Surrogate-model predictions

Task: estimate the estimated r²SCAN+rVV10 result for Sc₂S₃(001) on Cs₂GeF₆(110).
Answer: ideal work of separation 0.43 J/m²

Task: estimate the estimated r²SCAN+rVV10 result for Ru(0001) on NiGe(111) (MnP structure) (remark: this method has passed no lab check, and failed one on pairs that react).
Answer: ideal work of separation 3.89 J/m²

Task: estimate the estimated r²SCAN+rVV10 result for BaZrN₂(001) on SmSF(001).
Answer: ideal work of separation 0.65 J/m²

Q: What does estimated r²SCAN+rVV10 give for Fm-3m VH2(110) on Pnma TiSi(110)?
A: The ideal work of separation is 2.77 J/m².

Q: What does estimated r²SCAN+rVV10 give for I-42d CuAlSe2(110) on Pnma SrHfO3(001)?
A: The ideal work of separation is 1.61 J/m².

Q: What does estimated r²SCAN+rVV10 give for ZrB₂(101̄1) on RhSi(111)?
A: The ideal work of separation is 3.47 J/m².

Task: estimate the estimated r²SCAN+rVV10 result for CuAu₃(111) on Rh(111).
Answer: ideal work of separation 3.23 J/m²

Task: estimate the estimated r²SCAN+rVV10 result for Ni₂Si(001) on Ni₂B(211).
Answer: ideal work of separation 3.91 J/m²

Q: What does estimated r²SCAN+rVV10 give for NiAl(110) in contact with WO₂(100) (remark: this method has passed no lab check, and failed one on pairs that react)?
A: The ideal work of separation is 1.68 J/m².

Q: What does estimated r²SCAN+rVV10 give for Pt(001) in contact with B-ended HfB₂(0001) (remark: this method has passed no lab check, and failed one on pairs that react)?
A: The ideal work of separation is 4.96 J/m².

Q: What does estimated r²SCAN+rVV10 give for Pnma GdAlO3(001) on Fd-3m Lu2Sn2O7(110)?
A: The ideal work of separation is 1.43 J/m².

Q: What does estimated r²SCAN+rVV10 give for P212121 ZnO2H2(001) on P-31m CaSb2O6(11-20)?
A: The ideal work of separation is 1.95 J/m².

Task: estimate the estimated r²SCAN+rVV10 result for LiPb(112̄0) on Sr₃SnO(100).
Answer: ideal work of separation 1.16 J/m²

Q: What does estimated r²SCAN+rVV10 give for VRh₃(100) on TiN(100)?
A: The ideal work of separation is 3.07 J/m².

Q: What does estimated r²SCAN+rVV10 give for TiSe(101̄0) on RbO(013) (remark: this method failed a lab check: work of separation)?
A: The ideal work of separation is 0.24 J/m².

Task: estimate the estimated r²SCAN+rVV10 result for NiSi₂(110) on NaMgF₃(010) (remark: this method failed a lab check: work of separation).
Answer: ideal work of separation 0.33 J/m²

Q: What does estimated r²SCAN+rVV10 give for P-6m2 WC(11-20) on I4/mmm Pt2Si(101)?
A: The ideal work of separation is 3.37 J/m².

Task: estimate the estimated r²SCAN+rVV10 result for TaSi₂(101̄0) on Y₂C(101̄4).
Answer: ideal work of separation 2.87 J/m²

Q: What does estimated r²SCAN+rVV10 give for SrRuO₃(010) on CoAsS(100) (remark: this method failed a lab check: work of separation)?
A: The ideal work of separation is 1.59 J/m².

Task: estimate the estimated r²SCAN+rVV10 result for Sr(111) on NiSi(111) (MnP structure) (remark: this method has passed no lab check, and failed one on pairs that react).
Answer: ideal work of separation 2 J/m²

Task: estimate the estimated r²SCAN+rVV10 result for CuAu(101) in contact with RuB₂(210) (remark: this method has passed no lab check, and failed one on pairs that react).
Answer: ideal work of separation 2.81 J/m²

Q: What does estimated r²SCAN+rVV10 give for Fm-3m ScAs(100) on I4/mcm Ba3TiS5(001) (remark: this method failed a lab check: work of separation)?
A: The ideal work of separation is 0.66 J/m².

Q: What does estimated r²SCAN+rVV10 give for Hf₃Si₂(100) on Mo₂C(111)?
A: The ideal work of separation is 5.75 J/m².

Q: What does estimated r²SCAN+rVV10 give for AlP(110) on ZnF₂(101)?
A: The ideal work of separation is 1.52 J/m².

Q: What does estimated r²SCAN+rVV10 give for Ta₃AlC₂(0001) on ZrW₂(110)?
A: The ideal work of separation is 4.92 J/m².

Q: What does estimated r²SCAN+rVV10 give for FePt(001) on TmAu(100)?
A: The ideal work of separation is 3.84 J/m².

Q: What does estimated r²SCAN+rVV10 give for NdS(100) on IrP₃(100) (remark: this method failed a lab check: work of separation)?
A: The ideal work of separation is 1.79 J/m².

Task: estimate the estimated r²SCAN+rVV10 result for ZrTe(101̄1) on LaMg(111).
Answer: ideal work of separation 1.86 J/m²

Task: estimate the estimated r²SCAN+rVV10 result for Pb(110) on BaS₃(100) (remark: this method failed a lab check: work of separation).
Answer: ideal work of separation 0.51 J/m²

Task: estimate the estimated r²SCAN+rVV10 result for CuAu(110) on BaCu₄S₃(011) (remark: this method failed a lab check: work of separation).
Answer: ideal work of separation 1.39 J/m²

Task: estimate the estimated r²SCAN+rVV10 result for Ni₃Sn₄(100) on Ca(100).
Answer: ideal work of separation 2.28 J/m²

Q: What does estimated r²SCAN+rVV10 give for Pca21 PtGeSe(100) on I-42d AgGaS2(101)?
A: The ideal work of separation is 0.93 J/m².